# Values estimated by a neural network for real and hypothetical materials

We ran ML-r2SCAN+rVV10 on SiIrS(001) surface in P2<sub>1</sub>/c, monoclinic and found that its surface formation energy is 1.48 J m⁻².

We ran ML-r2SCAN+rVV10 on CuTlSn<sub>2</sub>N<sub>4</sub>(110) surface in I-4, tetragonal and found that its surface formation energy is 1.41 J m⁻².

We ran ML-r2SCAN+rVV10 on CoSiTe<sub>4</sub>(001) surface in P4/mmm, tetragonal and found that its surface formation energy is 0.26 J m⁻².

We ran ML-r2SCAN on Hf<sub>2</sub>ZrRh<sub>3</sub>(01-12) surface in P-3m1, trigonal and found that its surface formation energy is 1.65 J m⁻².

When Sr<sub>3</sub>Nb<sub>2</sub>O<sub>8</sub>(01-12) surface in R-3, rhombohedral is calculated with ML-r2SCAN, the surface formation energy is 0.70 J m⁻².

We ran ML-r2SCAN on Ti<sub>3</sub>GeC<sub>2</sub> MAX phase(21-30) surface and found that its surface formation energy is 2.24 J m⁻².

When the (0001) surface of Ca6P3N in R-3 is calculated with ML-r2SCAN, the surface formation energy is 0.66 J m⁻².

We ran ML-r2SCAN on Mg<sub>2</sub>PdSn<sub>2</sub>(112) surface in I4<sub>1</sub>/amd, tetragonal and found that its surface formation energy is 0.74 J m⁻².

We ran ML-r2SCAN on the (01-1) surface of KBe7Al15SiO32 in P-1 and found that its surface formation energy is 1.49 J m⁻².

When Cs<sub>2</sub>BiS<sub>2</sub>I(01-11) surface in P-3m1, trigonal is calculated with ML-r2SCAN+rVV10, the surface formation energy is 0.26 J m⁻².

We ran ML-r2SCAN on Ta<sub>2</sub>CS(0001) surface in P6<sub>3</sub>/mmc, hexagonal and found that its surface formation energy is 0.76 J m⁻².

When SrPtAu<sub>4</sub>(20-21) surface in P-6m2, hexagonal is calculated with ML-r2SCAN, the surface formation energy is 1.02 J m⁻².